| Crystal | Space group | System | Functional | Remark | Formation energy with Fermi level at valence band top (charge -1) [eV] |
|---|---|---|---|---|---|
| tetragonal AgCdCuSiTe4 | I-4 | Li_Cd, in the growth that favours it most | ML-r2SCAN+rVV10 with HSE06 band edges | further charges may be stable | 0.52 |